Values estimated by a neural network for real and hypothetical materials:

Calculations on amorphous SiO2/HfO2 with an oxide layer of 75% P and 25% Sr with ML-r2SCAN (remark: a learned potential made the glass; this method failed a lab check; the HfO2 is largely crystalline) yield a ΔVt of -0.615 V. Calculations on Ni6PdPt5 in Immm with ML-r2SCAN yield an unscreened plasma frequency of 5.81 eV. Calculations on GaPtGd in P-62m with ML-PBEsol+SOC yield a room-temperature resistivity of 53 uOhm cm. Calculations on Ta75Ca10Fe11Au4 amorphous alloy with ML-r2SCAN (remark: a learned potential made the glass; the modulus is about 15% above a fully relaxed glass's) yield a Young's modulus of 96 GPa.